Approximate values from a learned model for possibly hypothetical materials (not simulated directly):

C9H12BIO5 in P-1 / ML-DFT-r2SCAN / hole-polaron binding energy E_b: 182 meV
CeO2 in #62 / ML-DFT-r2SCAN / hole-polaron binding energy E_b: 154 meV
YAgSe2 in #19 / ML-DFT-r2SCAN / hole-polaron binding energy E_b: 34 meV
Be3CdS4 in #31 / ML-DFT-r2SCAN / hole-polaron binding energy E_b: 65 meV
SbAs2S6 in #146 / ML-r2SCAN+rVV10 and r2SCAN / hole-polaron binding energy E_b: 53 meV
CoSbS4 in #12 / ML-r2SCAN+rVV10 and r2SCAN / hole-polaron binding energy E_b: 17.3 meV
PrTeF in #194 / ML-DFT-r2SCAN / hole-polaron binding energy E_b: 40 meV
Zn3Al2Se6 in #146 / ML-DFT-r2SCAN / hole-polaron binding energy E_b: 49 meV
AlSiN4H4 in #5 / ML-r2SCAN+rVV10 and r2SCAN / hole-polaron binding energy E_b: 251 meV
LiTaWO6 in P-421m / ML-DFT-r2SCAN / hole-polaron binding energy E_b: 338 meV
ordered Ba0.5Sr0.5KSeF in #99 / ML-DFT-r2SCAN / hole-polaron binding energy E_b: 160 meV
Sr2MgBeGe2P4 in #164 / ML-DFT-r2SCAN / hole-polaron binding energy E_b: 23.4 meV
HfAs2O6F2 in #164 / ML-r2SCAN+rVV10 and r2SCAN / hole-polaron binding energy E_b: 346 meV
Li3Ga2SbSe3S3 in P-1 / ML-r2SCAN+rVV10 and r2SCAN / hole-polaron binding energy E_b: 74 meV
CsK3Rb3Ba2Bi3 in #216 / ML-r2SCAN+rVV10 and r2SCAN / hole-polaron binding energy E_b: 29 meV
ordered Ga0.5Al0.5Sb in #160 / ML-r2SCAN+rVV10 and r2SCAN / hole-polaron binding energy E_b: 2.9 meV
Ba2InPaS6 in #14 / ML-r2SCAN+rVV10 and r2SCAN / hole-polaron binding energy E_b: 83 meV
Sc2SnO5 in #36 / ML-DFT-r2SCAN / hole-polaron binding energy E_b: 316 meV
Mg2Sn3O8 in Pm / ML-DFT-r2SCAN / hole-polaron binding energy E_b: 397 meV
Na9Ga5Ag6Se15 in #2 / ML-DFT-r2SCAN / hole-polaron binding energy E_b: 52 meV
Cs4(CN)Cl3 in #160 / ML-DFT-r2SCAN / hole-polaron binding energy E_b: 276 meV
Mg3(BO3)2 in Pnnm / ML-DFT-r2SCAN / hole-polaron binding energy E_b: 477 meV
Mg3TaON3 in #160 / ML-DFT-r2SCAN / hole-polaron binding energy E_b: 154 meV
Ag2InBTe4 in I-4 / ML-DFT-r2SCAN / hole-polaron binding energy E_b: 6.1 meV
Li6Sr2HgO6 in #38 / ML-DFT-r2SCAN / hole-polaron binding energy E_b: 278 meV
Na2Mo3S4 in #2 / ML-DFT-r2SCAN / hole-polaron binding energy E_b: 35 meV
BeAg2O4 in #82 / ML-r2SCAN+rVV10 and r2SCAN / hole-polaron binding energy E_b: 46 meV
Cd6In2TeSe8 in Amm2 / ML-r2SCAN+rVV10 and r2SCAN / hole-polaron binding energy E_b: 22.4 meV
SrZn3O4 in #190 / ML-DFT-r2SCAN / hole-polaron binding energy E_b: 238 meV
LiHgP in #157 / ML-DFT-r2SCAN / hole-polaron binding energy E_b: 13.8 meV
ScAs3S6 in #173 / ML-r2SCAN+rVV10 and r2SCAN / hole-polaron binding energy E_b: 46 meV
NaDyS2 in #166 / ML-DFT-r2SCAN / hole-polaron binding energy E_b: 92 meV